Estimates, from a fitted model

compound | ML-estimated electron affinity [eV]
SnH5CN2Cl3 is 3.41
Zn0.46Si1.54N2 is 2.28
C4H5N3IF (P-1, No. 2) is 3.18
Sn0.95Ge0.05Se is 4.03
Ag2CsSb is 2.04
AgSn0.88Sb0.12Se2 is 4.50
FeI3 is 4.25
Ca0.7Sn1.3N2 is 3.56
Cl3Tl is 5.48
Sr0.1Ca0.9Te is 2.83
Tl0.2Li1.8S is 1.66
PdRb is 1.79
SrCu2Ge0.99Si0.01Se4 is 3.81
CH6NWI3 is 3.83
Cl7Mn4 is 3.27
InAlCd3As4 is 4.03
SnTe2Br3CH5 is 3.95
K3InAs2 is 2.02
Rb4S5Zn3 is 1.39
Ca0.8Ba0.2Se is 2.37
B20Rb3 is 2.91
CH6NPtBr3 is 3.84
SnP2H5CI3 is 3.81
BaSTe6Zr3 is 4.10